Rough figures, taken from calculations and perturbed at random.

[approximate r2SCAN+rVV10] The work of adhesion W_adh for rigid separation for PbI₂ monolayer in contact with Sn(101) is 0.17 J m-2.
Question: For the vacancy-vacancy pair (V_B–V_As) in c-BAs (remark: v_As–v_B can rearrange into a lower defect; v_As(+1) can rearrange into a lower defect), what is the association energy (energy released on pairing) for V_As• + V_B× → (V_As–V_B)• in approximate HSE06? Answer: about 2.0 eV.
If approximate r²SCAN is used for substitutional C on the As site at the In₀.₂₅Ga₀.₇₅As/GaAs(001) interface (impurity sheet density 0.78×10¹⁴ cm⁻²), the resulting interfacial segregation energy relative to bulk In₀.₂₅Ga₀.₇₅As is 0.1 eV.
Q: What is the approximate r²SCAN strongest segregation energy for Te in the Ni matrix (T = 800 K)? A: about -1.1 eV.
For O on P's site next to O on P's site in zinc-blende InP (F-43m), the approximate HSE06 association energy (energy released on pairing) for neutral defects is 0.9 eV.
The value we adopt for the approximate r²SCAN ΔEm for 3D migration of diffusion of interstitial tantalum in Si (q = +1, unpaired electrons: 2) is about 2.40 eV.
Using approximate r2SCAN+rVV10 with HSE06 band edges, we find that the valence-band offset (GeI₂ minus In₂Se₃-oct) for In2Se3-oct on GeI2 (remark: this method failed a lab check: barrier for holes) is about 0.3 eV.
Result for substitutional Se on the As site at the In₀.₂₅Ga₀.₇₅As/GaAs(001) interface (impurity sheet density 1.56×10¹⁴ cm⁻²), approximate HSE06 level, interfacial segregation energy relative to bulk GaAs: -0.1 eV.
System: Na migration by the interstitial mechanism in YOF (R-3m, rhombohedral, charge +1); functional: approximate r²SCAN; upper-bound migration barrier for 3D percolation: 3.8 eV.
The approximate r²SCAN value of the (+/0) defect level above the top of the valence band for an interstitial hydrogen atom in C (Fd3̄m) is 0.7 eV.
With exchange and correlation described by approximate HSE06, the association energy (energy released on pairing) for neutral defects for Ga on Si's site next to interstitial Ni in diamond cubic Si (Fd-3m) is 0.33 eV.
Turning to interstitial H in zinc-blende AlAs (F-43m), the approximate HSE06 metastable (+/0) defect level above the top of the valence band amounts to 1.01 eV.
Using approximate r²SCAN, we find that the highest solute-jump saddle-point energy Esp for V_Si-mediated Al_Si diffusion in 3C-SiC (q = -1) (remark: The program warned of excitonic_instability at the lowest form or on the highest hop, so an electronic state may not be the lowest; At the highest saddle the closed shell isn't the lowest electronic state; If the spin changes on the way, to 2 unpaired electrons, the barrier in r2SCAN could be as low as 4.79 eV; If the spin changes on the way, to 2 unpaired electrons, the barrier in HSE06 could be as low as 5.42 eV) is about 4.2 eV.
Next is Si₀.₅Ge₀.₅ on (111) Si with Se substitution for either Ge or Si at the interface (impurity sheet density 1.95×10¹⁴ cm⁻²) (remark: the alloy is an ordered stand-in), where approximate HSE06 puts the interfacial segregation energy relative to bulk Si₀.₅Ge₀.₅ at about 0.1 eV.
